# Output of a DFT surrogate for possibly hypothetical materials

Calculations on Nb on Zn's site in CdZnO2 [Pna21] with ML-HSE06 (remark: further charges may be stable) yield a (0/+) thermodynamic transition level above the valence band edge of 1.73 eV.
Calculations on orthorhombic Co2UP2 [Cmmm, #65] with ML-r²SCAN yield an E_form of -0.77 eV atom⁻¹.
Calculations on the (010) surface of HoIrIn2 [Cmcm] with ML-RPBE yield an E_ads(N) from RPBE of -0.25 eV.
With ML-r2SCAN+rVV10, we obtain for trigonal ZnRe2O8 (zinc perrhenate) [P-3m1, #164] an E_form of -1.77 eV atom⁻¹.
Calculations on orthorhombic Rh2Te3O12(100) surface [Cmm2, #35] with ML-r²SCAN yield a r2SCAN Ead(CO) of -1.77 eV.
Calculations on trigonal YTlGeCl6 [P312, #149] with ML-r2SCAN+rVV10 yield a modulus of elasticity in shear of 6.6 GPa.
Calculations on glassy ZrO2–TiO2–Ta2O5–SiO2 (51.1 mol% ZrO2, 29.3 mol% TiO2, 8.7 mol% Ta2O5, 10.9 mol% SiO2) with ML-r²SCAN (remark: a learned potential made the glass) yield a dielectric constant κ (static) of 20.8.
With ML-r²SCAN, we obtain for a dilute Sn impurity in Ag (silver) an E_sol relative to the pure solute element of 0.04 eV.
Calculations on cubic CaSrSi [F-43m, #216] (temperature: 300) with ML-r2SCAN+rVV10 yield a κL (avg., isotopically pure, 300 K, r2SCAN-BTE) of 6.2 W m⁻¹ K⁻¹.
With ML-r2SCAN+rVV10 with HSE06 band edges, we obtain for Mo(110) on ZnTiO3(10−14) (ilmenite structure) a barrier height ΦBn of 1.12 eV.
Calculations on I41/amd BaCu2O2(100) on F-43m CdTe(111)B with ML-r2SCAN+rVV10 (remark: this method failed a lab check) yield an ideal work of separation (W_sep) of 0.97 J/m².
With ML-r2SCAN+U, we obtain for rhombohedral NiLi2O2 [R-3m, #166] an E_form of -1.71 eV atom⁻¹.
Calculations on hexagonal Nb3Te4(10-10) grown on SiO2(001) (I-42d) with ML-r2SCAN+rVV10 (remark: this method failed a lab check) yield an ideal work of separation (W_sep) of 1.40 J/m².
With ML-r2SCAN+rVV10 with HSE06 band edges, we obtain for cubic Y2O3(110) on tetragonal PdSe(001) a valence-band offset (Y2O3 minus PdSe) of -1.87 eV.
With ML-r2SCAN+rVV10, we obtain for monoclinic LaLi6Ba3Si2As7 [C2/c, #15] (at 300 K) a kL (no isotope scattering) of 1.89 W m⁻¹ K⁻¹.
Calculations on the BaSn0.5Ge0.5O3–LaScO3 heterointerface on a (001) SrSnO3 substrate with an ML model of a dielectric-dependent hybrid+SOC (remark: this method failed a lab check) yield a valence-band offset (BaSn0.5Ge0.5O3 minus LaScO3) of -0.21 eV.